## Co₂P₅O₁₆ (110) (P2/c, no. 13)
ML-r2SCAN+U results
ionization potential (IP): 8.41 eV

## NaLaSi₂O₆ (010) (P-1, no. 2)
ML-r2SCAN results
ionization potential (IP): 6.26 eV

## AgAlI₃Br (101) (Pnma, no. 62)
ML-r2SCAN results
ionization potential (IP): 6.44 eV

## Na₂Sr₄(O₂)₅ (100) (P-1, no. 2)
ML-r2SCAN results
ionization potential (IP): 4.11 eV

## Mg₅Ca₂O₇ (130) (Cmc2₁, no. 36)
ML-r2SCAN results
ionization potential (IP): 4.44 eV

## RbSnIO₆ (0001) (P6₃22, no. 182)
ML-r2SCAN results
ionization potential (IP): 5.24 eV

## Ni₃MoO₆ (100) (C2/m, no. 12)
ML-r2SCAN results
ionization potential (IP): 5.86 eV

## NaY2F7 (R-3m), (10-14) surface
ML-r2SCAN results
ionization potential (IP): 8.86 eV

## InSc(BO3)2 (R-3), (10-14) surface
ML-r2SCAN results
ionization potential (IP): 7.05 eV

## NaCuVO₄ (001) (Imma, no. 74)
ML-r2SCAN results
ionization potential (IP): 6.15 eV

## Ga₇SbN₈ (101) (P2₁, no. 4)
ML-r2SCAN+rVV10 results
ionization potential (IP): 5.36 eV

## Al2SbP (P-4m2), (112) surface
ML-r2SCAN+rVV10 results
ionization potential (IP): 5.32 eV

## Mg₂NiN₂ (110) (I4/mmm, no. 139)
ML-r2SCAN results
ionization potential (IP): 4.48 eV

## Rb3SmSb2 (Ia-3), (110) surface
ML-r2SCAN results
remark: 4f levels left out
ionization potential (IP): 2.71 eV

## Cs₃TaO₃(O₂) (Cm, no. 8), (001)-oriented surface
ML-r2SCAN+rVV10 results
ionization potential (IP): 3.62 eV

## In₂SiTe (112) (P-4m2, no. 115)
ML-r2SCAN results
ionization potential (IP): 4.95 eV

## Be₄GeN₄ (10-1) (P2/m, no. 10)
ML-r2SCAN results
ionization potential (IP): 4.99 eV

## ScGeS₃ (001) (P2/c, no. 13)
ML-r2SCAN results
ionization potential (IP): 6.57 eV

## LiYMg2Cd4Te8 (P-3m1), (01-14) surface
ML-r2SCAN+rVV10 results
ionization potential (IP): 5.45 eV

## Mg2Zn2N2IBr (Pbca), (100) surface
ML-r2SCAN results
ionization potential (IP): 5.42 eV

## Li₂SnTeS₂ (100) (Cmc2₁, no. 36)
ML-r2SCAN+rVV10 results
ionization potential (IP): 5.90 eV

## SbB₁₅Se₁₆ (110) (Cm, no. 8)
ML-r2SCAN results
ionization potential (IP): 5.17 eV

## BaTi(RuO₃)₂ (10-14) (R-3, no. 148)
ML-r2SCAN results
ionization potential (IP): 3.98 eV

## Ca3CdS4 (P4/mmm), (001) surface
ML-r2SCAN results
ionization potential (IP): 5.18 eV

## Hg3Ni4Se6I2 (P2), (11-1) surface
ML-r2SCAN results
ionization potential (IP): 5.53 eV

## SrAl₂O₄ (110) (I4₁/amd, no. 141)
ML-r2SCAN results
ionization potential (IP): 5.41 eV

## CaZnSnN₂ (101) (P2₁/m, no. 11)
ML-r2SCAN results
ionization potential (IP): 3.82 eV

## AsPO₅ (30-1) (C2, no. 5)
ML-r2SCAN results
ionization potential (IP): 8.96 eV

## As₂SeS₂ (100) (P2₁/c, no. 14)
ML-r2SCAN results
ionization potential (IP): 5.74 eV

## GeBrF3 (Cmc21), (110) surface
ML-r2SCAN+rVV10 results
ionization potential (IP): 8.51 eV

## FeAs₄ (110) (C2/c, no. 15)
ML-PBEsol results
ionization potential (IP): 4.86 eV

## NiMoO₄ (001) (P-1, no. 2)
ML-r2SCAN+U results
ionization potential (IP): 7.86 eV